Estimated by a model fitted to DFT

* polar orthorhombic hafnium dioxide [Pca2$_1$], C on the O site next to a vanadium interstitial: surrogate HSE06 (remark: shallow levels aren't counted) transition level above valence band (+7/+6) 2.11 eV
* 4H-SiC, Sb on the C sublattice with one Na atom in an interstitial position as its nearest neighbour: ML-predicted HSE06 (remark: shallow levels aren't counted) +2/0 ionization level above the VBM 3 eV
* Hf0.5Zr0.5O2 in hafnia's polar orthorhombic form, with Hf and Zr in alternate (001) planes, F on O's site next to Mg on Zr's site: estimated HSE06 (remark: shallow levels aren't counted) (-1/-3) level measured from the valence band maximum 5.56 eV